{"formula": "Zn2HgGeTe2Se2", "sg": "C2", "case": "Ag on Hg's site", "xc": "ML-HSE06", "remark": "further charges may be stable", "(+/0) defect level above the top of the valence band [eV]": 0.01}
{"formula": "CdSnF6", "sg": "R-3", "case": "Sb on Sn's site", "xc": "ML-HSE06", "remark": "further charges may be stable", "(+/0) defect level above the top of the valence band [eV]": 5.34}
{"formula": "ordered Sn₀.₅Ge₀.₅O₂", "sg": "Cmmm, #65", "case": "fluorine atom occupying an oxygen lattice site", "xc": "ML-r2SCAN with HSE06 band edges", "remark": "further charges may be stable", "(+/0) defect level above the top of the valence band [eV]": 2.94}
{"formula": "ordered MgTe₀.₇₅S₀.₂₅", "sg": "Pmn2₁, #31", "case": "aluminum atom occupying a magnesium lattice site", "xc": "ML-r2SCAN+rVV10 with HSE06 band edges", "remark": "further charges may be stable", "(+/0) defect level above the top of the valence band [eV]": 2.84}
{"formula": "Cs₃In₂GaS₆", "sg": "R3̄m, #166", "case": "sulfur vacancy", "xc": "ML-DD-RSH-CAM", "remark": "further charges may be stable", "(+/0) defect level above the top of the valence band [eV]": 2.40}
{"formula": "MgSc₂MnTe₃Se₂", "sg": "P1̄, #2", "case": "indium atom occupying a manganese lattice site", "xc": "ML-r2SCAN+rVV10 with HSE06 band edges", "remark": "further charges may be stable", "(+/0) defect level above the top of the valence band [eV]": 0.83}
{"formula": "Pa₃Rh₃Sb₄", "sg": "I4̄3d, #220", "case": "tin atom occupying an antimony lattice site", "xc": "ML-DD-RSH-CAM", "remark": "further charges may be stable", "(+/0) defect level above the top of the valence band [eV]": 0.14}
{"formula": "AcCl₃", "sg": "P6₃/m, #176", "case": "sulfur atom occupying a chlorine lattice site", "xc": "ML-HSE06", "remark": "further charges may be stable", "(+/0) defect level above the top of the valence band [eV]": 1.93}
{"formula": "Sc2S3", "sg": "Fddd", "case": "P on S's site", "xc": "ML-r2SCAN with HSE06 band edges", "remark": "further charges may be stable", "(+/0) defect level above the top of the valence band [eV]": 0.55}
{"formula": "AgCuCdSiTe₄", "sg": "I4̄, #82", "case": "phosphorus atom occupying a silicon lattice site", "xc": "ML-r2SCAN+rVV10 with HSE06 band edges", "remark": "further charges may be stable", "(+/0) defect level above the top of the valence band [eV]": 0.57}
{"formula": "C₁₀H₁₂La₂O₁₆", "sg": "P2₁/c, #14", "case": "nitrogen atom occupying an oxygen lattice site", "xc": "ML-r2SCAN+rVV10 with HSE06 band edges", "remark": "further charges may be stable", "(+/0) defect level above the top of the valence band [eV]": 2.43}
{"formula": "ordered Cd₀.₂Zn₀.₈Se", "sg": "I4̄m2, #119", "case": "rhodium atom occupying a zinc lattice site", "xc": "ML-HSE06", "remark": "further charges may be stable", "(+/0) defect level above the top of the valence band [eV]": 0.45}
{"formula": "CuBS2", "sg": "Pca21", "case": "Zr on Cu's site", "xc": "ML-HSE06", "remark": "further charges may be stable", "(+/0) defect level above the top of the valence band [eV]": 1.85}
{"formula": "BaZnSbTe4", "sg": "P21/c", "case": "Ba on Sb's site", "xc": "ML-r2SCAN with HSE06 band edges", "remark": "further charges may be stable", "(+/0) defect level above the top of the valence band [eV]": 0.19}
{"formula": "BaSe", "sg": "Fm3̄m, #225", "case": "chlorine atom occupying a selenium lattice site", "xc": "ML-r2SCAN+rVV10 with HSE06 band edges", "remark": "further charges may be stable", "(+/0) defect level above the top of the valence band [eV]": 2.76}
{"formula": "ErCuS₂", "sg": "Pnma, #62", "case": "magnesium atom occupying a copper lattice site", "xc": "ML-r2SCAN with HSE06 band edges", "remark": "further charges may be stable; 4f levels left out", "(+/0) defect level above the top of the valence band [eV]": 2.62}